Compound; Functional; Remark; Work of separation W_sep [J/m^2]
Ga(010)/PdCoO2(01−11) (delafossite structure); ML-r²SCAN+rVV10; this method failed a lab check; 2.2
Nb(110)/VSi2(0001) (C40 structure); ML-r²SCAN+rVV10; this method failed a lab check; 4.6
Nb(110)/LiF(110) (rock salt structure); ML-r²SCAN+rVV10; this method failed a lab check; 0.7
Cu(001)/TiO2(110) (brookite structure); ML-r²SCAN+rVV10; this method failed a lab check; 1.0
Al(111)/YAlO3(010) (orthorhombic perovskite structure); ML-r²SCAN+rVV10; this method failed a lab check; 2.0
CuPd(110)/Zr-terminated ZrB2(0001) (aluminium diboride structure); ML-r²SCAN+rVV10; this method failed a lab check; 4.7
CuZn(110) on NbC(110) (rock salt structure); ML-r²SCAN+rVV10; this method failed a lab check; 3.3
Pd(111) on NiSi2(110) (fluorite structure); ML-r²SCAN+rVV10; this method failed a lab check; 4.1
Rh(001)/TiSi2(001) (C49 structure); ML-r²SCAN+rVV10; this method failed a lab check; 5.4
Sn(100)/Mo2C(111) (ζ-Fe2N structure); ML-r²SCAN+rVV10; this method failed a lab check; 2.5
CuZn(110) on AlN(10−10) (wurtzite structure); ML-r²SCAN+rVV10; this method failed a lab check; 1.9
Sb(0001)/Hf-terminated SrHfO3(101) (orthorhombic perovskite structure); ML-r²SCAN+rVV10; this method failed a lab check; 0.4
V(110)/AlN(10−10) (wurtzite structure); ML-r²SCAN+rVV10; this method failed a lab check; 3.3
Pb(111)/BiOCl(001) (matlockite structure); ML-r²SCAN+rVV10; this method failed a lab check; 0.3
V(110)/Ta-terminated Ta2N(0001) (ε-Fe2N structure); ML-r²SCAN+rVV10; this method failed a lab check; 5.7
La(001) on ZrC(001) (rock salt structure); ML-r²SCAN+rVV10; this method failed a lab check; 2.0
Ni(001)/B2O3(01−11) (trigonal boria structure); ML-r²SCAN+rVV10; this method failed a lab check; 0.6
Zn(0001)/Ca-terminated CaSnO3(010) (orthorhombic perovskite structure); ML-r²SCAN+rVV10; this method failed a lab check; 0.8
W(110)/Ta2O5(111) (B-type pentoxide structure); ML-r²SCAN+rVV10; this method failed a lab check; 1.8
Al(001)/B-terminated YB2(0001) (aluminium diboride structure); ML-r²SCAN+rVV10; this method failed a lab check; 4.2
Bi(0001)/ZrO2(210) (polar orthorhombic hafnia structure); ML-r²SCAN+rVV10; this method failed a lab check; 0.5
AgMg(110)/LiGaO2(100) (β-NaFeO2 structure); ML-r²SCAN+rVV10; this method failed a lab check; 1.8
CoAl(110)/ThO2(110) (fluorite structure); ML-r²SCAN+rVV10; this method failed a lab check; 1.1
W(110)/Ga2O3(01−12) (corundum structure); ML-r²SCAN+rVV10; this method failed a lab check; 2.5
RuAl(110)/Nb-terminated NbB2(0001) (aluminium diboride structure); ML-r²SCAN+rVV10; this method failed a lab check; 5.2
Cu3Au(111)/Si3N4(10−10) (α-silicon nitride structure); ML-r²SCAN+rVV10; this method failed a lab check; 1.8
Pb(111) on CaF2(111) (fluorite structure); ML-r²SCAN+rVV10; this method failed a lab check; 0.3
Au(001) on VC(110) (rock salt structure); ML-r²SCAN+rVV10; this method failed a lab check; 2.7
In(101) on PdSi(111) (MnP structure); ML-r²SCAN+rVV10; this method failed a lab check; 1.7
La(111)/Si-terminated Ti3SiC2(0001) (312 MAX structure); ML-r²SCAN+rVV10; this method failed a lab check; 3.2
Sc(0001)/TaB(101) (CrB structure); ML-r²SCAN+rVV10; this method failed a lab check; 4.0
Be(0001)/ZrO2-terminated BaZrO3(001) (cubic perovskite structure); ML-r²SCAN+rVV10; this method failed a lab check; 1.1